Crystal & Space group & Functional & Bulk modulus [GPa] \\
\hline
PtEr$_{2}$As$_{2}$ & No. 111 & ML-r²SCAN+rVV10 & 105 \\
Sn$_{5}$Be$_{3}$Zn$_{2}$N$_{10}$ & No. 82 & ML-r2SCAN & 162 \\
Li$_{2}$SiF$_{3}$ & No. 20 & ML-r2SCAN & 39.9 \\
V2Be3Pt3 & Pmmm & ML-r2SCAN & 199 \\